README: all listed values are machine-learned estimates of what the stated method would give and should not be cited as calculations or measurements. Some random noise has been added.

For Fe at an interstitial site at an interface site in the Ti2Pd/Ge(110) stack (remark: an idealized interface), the segregation energy (energy change on moving the dopant from inside the semiconductor to its most stable interface site) expected from ML-r2SCAN is about -3.9 eV.
With ML-HSE06, the pairing energy (isolated neutral defects minus neutral pair, positive if bound) for Se occupying one O site directly beside one W atom in an interstitial position in CeO2 (Fm-3m) is -0.03 eV.
We consider a vacant site bordered by one Ge and two Te in substitutional positions in silicon (remark: all defects neutral), for which the ML-HSE06 total binding energy is 6.2 eV.
System: the Sc_Si substitutional defect next to O at a site normally held by Si in SiGe (F-43m); functional: ML-HSE06; complex binding energy (sum of the two neutral formation energies minus that of the neutral pair): 1.6 eV.
The ML-HSE06 functional places the total binding energy (energy released on assembling the neutral cluster from isolated neutral defects) for a monovacancy with one Sn and two Bi substituted in its first shell in silicon at about 4.2 eV.
ML-HSE06 puts the pair stabilization energy (energy saved by combining two neutral defects into a neutral complex) for an interstitial Na atom as a nearest neighbour of one Pt atom in place of a host Ge atom in germanium at 0.82 eV.
Method: ML-HSE06; property: pair binding energy (neutral charge states, negative if unbound); structure: the first-neighbour pair formed by one Ag atom in place of a host Ge atom and the Co-on-Si substitution in SiGe (F-43m); value: 0.9 eV.
ML-HSE06 | the Ti_i defect adjacent to substitutional Re on the Hf site in HfO2 (P21/c) | binding energy (energy released when two neutral defects form a neutral pair) | 5.4 eV
Evaluating the binding energy (energy released when two neutral defects form a neutral pair) for the nearest-neighbour pair of one Mn atom in an interstitial position and the Mn_i defect in SiGe with ML-HSE06 gives about 1.1 eV.
